## HfTi4Ru (space group C2/m)
ML-DFT (r2SCAN) results
reflectance (450 nm): 54.3 %

## Zn<sub>4</sub>AgRh<sub>3</sub>Ba<sub>2</sub> (space group P-4m2, no. 115)
ML-DFT (r2SCAN) results
reflectance (450 nm): 52.0 %